Surrogate-model predictions

{"formula": "A-lanthanum oxide", "case": "Hf replacing La adjacent to Sc replacing La", "xc": "ML-predicted HSE06", "pairing energy for (Hf_La-Sc_La) (q = +1) from Hf_La (q = +1) + Sc_La (q = 0) (positive = bound) [eV]": 0.28}